Q: What does ML-r2SCAN+rVV10 with HSE06 band edges give for ZnGa₂S₄(100) deposited on InSe(0001) (P6₃/mmc)?
A: The conduction band offset Ec(ZnGa₂S₄) − Ec(InSe) is 0.24 eV.

Q: What does ML-r²SCAN give for Pd₈SiS₂ (space group C2/m)?
A: The abs. cross section per particle volume (small sphere in water, 700–1350 nm) is 5.58 μm²/μm³.

Q: What does ML-r²SCAN give for BaCa₂Ru₃O₁₂ (space group P2₁/c)?
A: The net magnetization is 0.003 T.

Task: estimate the ML-r²SCAN result for Rh₅Ga₃ (space group Cmmm).
Answer: interband imaginary permittivity ε″ at 0.75 eV 57

Q: What does ML-r2SCAN with spin–orbit coupling give for DyLuCu₂O₄ (space group P4̄m2)?
A: The spin splitting of the conduction band is 0.0 meV.

Task: estimate the ML-r2SCAN+rVV10 result for TiSe (space group R3̄m).
Answer: phonon free energy at 298 K -11 meV/atom

Q: What does ML-r²SCAN give for Zr₅CuIn₃ (space group P6̄2m)?
A: The optical dielectric constant (real part, 633 nm) is 2.0.

Q: What does ML-r²SCAN give for La3GaSe6 (space group Cmc21)?
A: The largest longitudinal piezoelectric charge coefficient is 1.7 pC/N.